Output of a DFT surrogate for known or invented materials (not simulated directly).

* orthorhombic LiWO3(201) (Pnma, No. 62), from the bulk band edges: ML-r2SCAN+U ionization potential 4.87 eV
* monoclinic Ca6Sb3P(001) (P21/c, No. 14), from the bulk band edges: ML-r2SCAN+rVV10 ionization potential 3.39 eV
* monoclinic CrRaO4(11-1) (P2/c, No. 13), from the bulk band edges: ML-HSE06 ionization potential 7.61 eV
* SrLuO3 (P21/m), (001) surface, from the bulk band edges: ML-r2SCAN+rVV10 ionization potential 4.76 eV